Compound & Symmetry & Functional & Volume magnetization μ0M [T] \\
\hline
tetragonal In4Au2Os2Co & I4mm & ML-DFT-r2SCAN & 0.005 \\